Surrogate-model predictions

formula, space group, system, theory, remark, result
zinc-blende GaSb, F-43m, one F atom in place of a host Sb atom with interstitial Ga as its nearest neighbour, ML-HSE06, shallow levels aren't counted, +1/-1 level relative to the VBM 0.62 eV
"hafnon, HfSiO4", -, Ta_Hf substitution beside a lanthanum atom occupying a silicon site, ML-HSE06, shallow levels aren't counted, transition level above valence band (+2/+1) 0.72 eV
Si2N2O, Cmc21, interstitial H directly beside an interstitial C atom, ML-HSE06, shallow levels aren't counted, +3/+2 level relative to the VBM 0.19 eV
hexagonal La2O3, -, Al on La's site next to P on La's site, ML-estimated HSE06, shallow levels aren't counted, transition level above valence band (-2/-3) 4.8 eV